# Estimates from a network trained on simulations for possibly hypothetical materials (not first-principles results)

Crystal; Space group; Case; Method; Remark; Result
ThAuIn; F-43m; -; ML-r2SCAN; -; Frohlich coupling strength for holes 0.12
MgCdHg2Se4; P-1; Se vacancy, in the growth that favours it most; ML-r2SCAN+rVV10 with HSE06 band edges; further charges may be stable; E_f(q = 0, EF = E_VBM) 1.4 eV
HfZrAlAg2; Cmmm; -; ML-r2SCAN; -; smallest intraband plasma frequency 2.9 eV
BaReGe3Pd3Se4S8; P-1; -; ML-r2SCAN+rVV10; -; density ρ 5.2 g/cc